Machine-learning estimates for real and hypothetical materials (not calculations):

We ran ML-r²SCAN on W2Si3As3S4 (space group P-6, No. 174) and found that its κL (avg., isotopically pure, 300 K, r2SCAN-BTE) is 63 W m⁻¹ K⁻¹.

We ran ML-r²SCAN on Ni2Sr3Te8 (space group P63mc, No. 186) and found that its modulus of rigidity is 10.8 GPa.

We ran ML-PBEsol+SOC on Sb2Al3 (space group P-3m1, No. 164) and found that its bulk resistivity at room temperature is 24.0 μΩ-cm.

We ran ML-r2SCAN on a learned potential's paths on silver vacancy diffusion in LaAgTa2O7 (space group Imma, No. 74) (ion charge: -1, path: the easiest) and found that its migration energy is 1.00 eV.